At the ML-r2SCAN shifted to the HSE06 gap level, Li5CuO3 (space group P3m1) shows a birefringence in the long-wavelength limit of 0.060.

According to ML-r2SCAN+U shifted to the HSE06 gap, CrLi2TlCl6 (space group #15) has an optical absorption coefficient for vertical transitions at a wavelength of 589 nm of 0.0 per μm.

According to ML-r²SCAN, AlMgSrBa (space group #194) has a hyperbolic spectral bandwidth Δ(ħω) of 0.000 eV.

At the ML-r²SCAN level, SrScAu2Ga2 (space group P-3m1) shows a maximum plasma energy ħω_p of 4.50 eV.

According to ML-r2SCAN+U, Ir2CoNiO6 (space group #141) has a degree of spin polarisation at the Fermi energy of -23 %.

According to ML-r²SCAN, Al4Pt3Si4 (space group #4) has an ε″(633 nm) of 20.5.

At the ML-r²SCAN level, CuMn2B2 (space group #65) shows a FM stabilisation energy against the most favourable competing order of -42 meV per magnetic atom.

According to ML-r2SCAN + spin-orbit coupling, Si13H11ClF3NO2 (space group #2) has a band gap E_g including spin-orbit coupling (r2SCAN) of 2.58 eV.

According to ML-r²SCAN, MgB2Co3 (space group #123) has a sound velocity v_T (shear mode) of 4.32 km s⁻¹.

According to ML-r2SCAN+U, AgLaPoO (space group #129) has an estimated energy gap including spin-orbit interaction of 0.77 eV.

At the ML-r²SCAN level, Hg4PtIr3Sr2 (space group #115) shows a reflectance at 650 nm of 56.5 %.

According to ML-r²SCAN, Y3AgSbPd10 (space group #139) has a CIE 1976 lightness of 76.7.